Approximate values from a learned model for real and hypothetical materials (not calculations):

glassy Mg0.58Al0.42O1.21 by an ML model of a learned potential → density 2.90 g/cm³
glassy SiScOxNy (Si:Sc = 84:16, O:N = 80:20) by an ML model of a learned potential → density 2.59 g/cm³
amorphous Ge22Si9Se44Sb25 by an ML model of a learned potential → density 4.68 g/cm³
glassy Mg0.33Al0.32Ti0.26Y0.09O1.465 by an ML model of a learned potential → density 3.65 g/cm³